Please note that all values here are machine-learned estimates of the indicated method's results, not actual calculations or measurements. Some random noise has been added.

With exchange and correlation described by estimated DFT-HSE06, the E_b for neutral pair from neutral constituents (> 0 is attractive) for the (Oᵢ–O_Si) defect complex in zinc-blende SiGe (chemically ordered alloy) is about 1.6 eV.
As for Te on the Si sublattice placed at the a-Al2O3-on-Si3Ge (001) interface (remark: an idealized interface; a learned potential made the glass), the dopant segregation energy (positive if the dopant prefers the semiconductor interior to every interface site) with estimated DFT-r2SCAN comes out at about -1.83 eV.
With exchange and correlation described by estimated r2SCAN+rVV10, the relaxed adhesion energy (work per area to split the interface, minimized over which surface keeps the impurity) for a film of K (110) on B-terminated CuAl2-structured Ta2B (001) with 1.0e15 atoms/cm² of H at the interface (remark: this method has passed no lab check, and failed one on pairs that react) is about 0.96 J/m2.
System: Ta (110) on C-terminated antiperovskite-structured Ti3AlC (111) with 13.9 atoms/nm² of F where the two meet (remark: not checked against measurements); functional: estimated DFT-r2SCAN; work of separation: 1.4 J/m2.
The entry for P on a host lattice site in the interfacial region of Hf2Pd/Si (001) (remark: an idealized interface) records the estimated DFT-r2SCAN best-site segregation energy (interface minus semiconductor interior) as -1.6 eV.
Applied to rhombohedral trifluoride-structured AlF3 (01-12) coated with TiAl (101), with Mn at a coverage of 0.85 ML at the boundary (remark: not checked against measurements), estimated DFT-r2SCAN gives the impurity-modified work of separation as 0.23 J/m2.
Evaluating the bulk-to-interface segregation energy for Te occupying one Si site at the junction of a-SnO2 and Si (001) (remark: an idealized interface; a learned potential made the glass) with estimated DFT-r2SCAN gives -1.2 eV.
Going by estimated DFT-r2SCAN, the separation energy per unit area (after relaxation, impurity kept on the side that minimizes the energy) for the Pd (001)/delafossite-structured PtCoO2 (11-20) boundary decorated with C at an areal density of 8.1 nm^-2 (remark: not checked against measurements) should be 1.3 J/m2.
Within the estimated DFT-HSE06 approximation, the interstitial-to-cluster binding energy for diamond cubic Si (Fd-3m) containing an interstitial N atom attached to a monovacancy with one Be substituted in its first shell (remark: all defects neutral) takes the value 4.5 eV.
The predicted binding energy E_b (isolated defects minus complex) for neutral pair from neutral constituents for the Fe_i–N_i pair in HfO2 (Pca2_1, #29), using estimated DFT-HSE06, is 4.5 eV.
Method: estimated r2SCAN+rVV10; property: relaxed work of separation (cost per unit area of detaching the film, with the impurity on the more favourable face); structure: a film of Ag (111) on Ta-terminated TaN (10-11) (tungsten carbide type) with B at a dose of 8.9e14 cm^-2 at the interface (remark: this method has passed no lab check, and failed one on pairs that react); value: about 2.6 J/m2.
The estimated DFT-HSE06 stepwise interstitial binding energy for α-Ge containing the Pd interstitial attached to the dopant-decorated vacancy Sn3V (remark: all defects neutral) is 1.8 eV.
